compound, space group, system, functional, remark, transition level above valence band (+1/0) [eV]
Pb3V2Al2Y3O12, R3m, lead self-interstitial (Pb_{i}), ML-HSE06, further charges may be stable, 1.30
Ca2ZnO3 (calcium zinc oxide), Cmc21, chromium atom occupying a calcium lattice site (Cr_{Ca}), ML-HSE06, further charges may be stable, 2.96
ScGa3O6, P-1, Mg on Sc's site, ML-HSE06, further charges may be stable, 0.30
Mo2SiS6, Aem2, S vacancy, ML-r2SCAN+rVV10 with HSE06 band edges, further charges may be stable, 0.33
Pt3Zr2YSb3Te, Cc, hafnium atom occupying an yttrium lattice site (Hf_{Y}), ML-r2SCAN with HSE06 band edges, further charges may be stable, 1.13
AuOF, R-3, sulfur atom occupying a fluorine lattice site (S_{F}), ML-r2SCAN with HSE06 band edges, further charges may be stable, 1.17
LuYV2O8 (lutetium yttrium vanadium oxide), I-4m2, oxygen vacancy (Vac_{O}), ML-r2SCAN with HSE06 band edges, further charges may be stable, 3.84
CuBeGaSe3 (copper beryllium gallium selenide), Cm, magnesium atom occupying a copper lattice site (Mg_{Cu}), ML-r2SCAN with HSE06 band edges, further charges may be stable, 1.72
CdZnTe2 (cadmium zinc telluride), P-4m2, indium atom occupying a cadmium lattice site (In_{Cd}), ML-r2SCAN+rVV10 with HSE06 band edges, further charges may be stable, 1.76
CuGaZrSe3 (copper gallium zirconium selenide), Cmcm, nickel atom occupying a gallium lattice site (Ni_{Ga}), ML-r2SCAN+rVV10 with HSE06 band edges, further charges may be stable, 0.15
α-Li3BO3, -, oxygen vacancy (V_{O}), ML-DD-RSH-CAM, further charges may be stable, 5.38
Hf3Zr3Pb2O16 (hafnium zirconium lead oxide), P-1, oxygen self-interstitial (O_{i}), ML-r2SCAN with HSE06 band edges, further charges may be stable, 1.20
Li3SbO4, P2/c, O vacancy, ML-r2SCAN with HSE06 band edges, further charges may be stable, 2.59
Hf3N4 (hafnium nitride), P21/c, chlorine atom occupying a nitrogen lattice site (Cl_{N}), ML-HSE06, further charges may be stable, 1.98
La2TiAl2O8 (lanthanum titanium aluminum oxide), Ia-3, lanthanum self-interstitial (La_{i}), ML-HSE06, further charges may be stable, 4.37
Ag2InAlSe4 (silver indium aluminum selenide), I-4, germanium atom occupying an indium lattice site (Ge_{In}), ML-r2SCAN+rVV10 with HSE06 band edges, further charges may be stable, 1.32